Ba2S7O18 (P-1) was studied in ML-r²SCAN (remark: without LO-TO splitting), where its highest Γ-point phonon frequency equals 1334 cm⁻¹. Ba₃Sb₇IrAu₃ (No. 12) was studied in ML-r²SCAN+rVV10 (remark: without LO-TO splitting), where its highest Γ-point phonon frequency equals 185 cm⁻¹. an InW/a-HfO₂ stack was studied in ML-r²SCAN (remark: a learned potential made the glass), where its work of separation with slabs frozen at the interface geometry equals 0.59 J/m^2. Within ML-r²SCAN+rVV10, K4NaCaZnBi3 (P21/c) is found to have an electron effective mass of 0.159 mₑ. The (10-10) surface of Fe6GaAl (P-6m2) was studied in ML-PBEsol, where its E_surf equals 2.19 J/m^2. Within ML-r²SCAN with HSE06 band edges, the interface between La₃Se₄ and 6H-SiC(0001) (remark: this method failed a lab check) is found to have a Schottky barrier to the conduction band of 0.43 eV. Rb₂HfI₆ (No. 148) was studied in ML-r²SCAN+rVV10, where its electron effective mass equals 1.79 mₑ. Within ML-PBEsol, InGa₅Pb (No. 129) is found to have a shear modulus of 9.0 GPa. A (1 0 2) slab of ScOsPt₅Sn (No. 123) was studied in ML-r²SCAN, where its r²SCAN ΔE_ads(S) equals -2.49 eV. Within ML-r²SCAN+U, Li₂Ni₃F₈ (No. 212) is found to have an incompressibility of 65 GPa. Within ML-r²SCAN+U, Sm2MnScO6 (Pm-3m) (remark: 4f levels left out) is found to have an estimated band gap Eg of 0.84 eV. Within ML-r²SCAN with hybrid band edges, a-Al₀.₈Nd₀.₂O₁.₅ on a 4H-SiC substrate (remark: a learned potential made the glass; this method failed a lab check; 4f levels left out) is found to have a conduction band offset of Al₀.₈Nd₀.₂O₁.₅ with respect to 4H-SiC of 0.97 eV.